Surrogate-model predictions

formula	functional	remark	work of separation [J/m²]
ZnSb2O6(100) (P4_2/mnm) covered by AlTi4N3(0001) (P6_3/mmc)	ML-r2SCAN+rVV10	this method failed a lab check: work of separation	5.47
InBr(010) (Cmcm) covered by VN(100) (Fm-3m)	ML-r2SCAN+rVV10	this method failed a lab check: work of separation	0.49
Co(0001) deposited on CoSi2(110)	ML-r2SCAN+rVV10	this method has passed no lab check, and failed one on pairs that react	4.3
RbF(100) (Fm-3m) covered by W(111) (Im-3m)	ML-r2SCAN+rVV10	this method failed a lab check: work of separation	0.77
I-42m Zr3GeO8(001) on P21/c TaON(11-1)	ML-r2SCAN+rVV10	-	2.29
Pm-3m NiAl(110) on Fd-3m LaNi2(100)	ML-r2SCAN+rVV10	-	2.94
MgAu(110) (Pm-3m) covered by Zr2Ni(211) (I4/mcm)	ML-r2SCAN+rVV10	-	2.74
LaGaO3(100) (Pnma) covered by LaAlO3(10-14) (R-3c)	ML-r2SCAN+rVV10	-	3.45
Ni3Sn4(20-1) (C2/m) covered by Tb(0001) (P6_3/mmc)	ML-r2SCAN+rVV10	-	3.13
ScVO4(100) (I4_1/amd) covered by RhTe(10-11) (P6_3/mmc)	ML-r2SCAN+rVV10	this method failed a lab check: work of separation	0.4
Sr4As2O(101) (I4/mmm) covered by SnSb2Te4(0001) (R-3m)	ML-r2SCAN+rVV10	-	0.61
HfSiO4(110) (I4_1/amd) covered by Na3OCl(100) (Pm-3m)	ML-r2SCAN+rVV10	-	0.82
Re(0001) deposited on Ta2B(101)	ML-r2SCAN+rVV10	this method has passed no lab check, and failed one on pairs that react	5.08
CaF2(110) (Fm-3m) covered by Ti5Si3(10-11) (P6_3/mcm)	ML-r2SCAN+rVV10	this method failed a lab check: work of separation	1.13
Fm-3m Co2FeAl(111) on P6422 TaSi2(10-11)	ML-r2SCAN+rVV10	-	4.87
CaP(10-10) (P-62m) covered by CaSnO3(001) (Pnma)	ML-r2SCAN+rVV10	-	1.79
Fe3Si(100) (Fm-3m) covered by Co2FeAl(100) (Fm-3m)	ML-r2SCAN+rVV10	-	5.79
R-3m Ti8C5(01-12) on P42/mnm RuO2(110)	ML-r2SCAN+rVV10	-	6.51
Zr5Ge3(0001) (P6_3/mcm) covered by CuAu(110) (P4/mmm)	ML-r2SCAN+rVV10	-	3.28
FeSi(110) (P2_13) covered by K2Se(110) (Fm-3m)	ML-r2SCAN+rVV10	-	0.87
MoS2(0001) (R3m) covered by PtSb(10-10) (P6_3/mmc)	ML-r2SCAN+rVV10	this method failed a lab check: work of separation	0.31
HfSe2(0001) (P-3m1) covered by Cr5B3(112) (I4/mcm)	ML-r2SCAN+rVV10	this method failed a lab check: work of separation	1.84
Cu(110) (Fm-3m) covered by Ti2O3(0001) (R-3c)	ML-r2SCAN+rVV10	-	1.99
ScAl3(100) (Pm-3m) covered by Au(110) (Fm-3m)	ML-r2SCAN+rVV10	-	3.17
HfGe2(021) (Cmcm) covered by Hf3Te2(001) (I4/mmm)	ML-r2SCAN+rVV10	-	0.47
IrGe4(10-11) (P3_121) covered by Na(110) (Im-3m)	ML-r2SCAN+rVV10	-	1.23
AgAlSe2(101) (I-42d) covered by Cs(110) (Im-3m)	ML-r2SCAN+rVV10	this method failed a lab check: work of separation	0.87
Ir(111) (Fm-3m) covered by Pd4S(001) (P-42_1c)	ML-r2SCAN+rVV10	-	3.78
Ir3Ge7(110) (Im-3m) covered by In(001) (I4/mmm)	ML-r2SCAN+rVV10	-	1.78
Ba2ZrO4(001) (I4/mmm) covered by TbAs(100) (Fm-3m)	ML-r2SCAN+rVV10	this method failed a lab check: work of separation	1.09
MoP(10-11) (P-6m2) covered by Ni2Si(001) (Pnma)	ML-r2SCAN+rVV10	-	3.56
SmSI(0001) (R-3m) covered by ZrW2(111) (Fd-3m)	ML-r2SCAN+rVV10	this method failed a lab check: work of separation	0.95